Values estimated by a neural network (not calculations):

At the ML model of a dielectric-dependent hybrid + SOC level, β-Al0.75Ga1.25O3/β-AlIn0.5Ga0.5O3 on β-AlGaO3(010) (remark: this method failed a lab check) shows an electron barrier from the first layer into the second of -0.89 eV.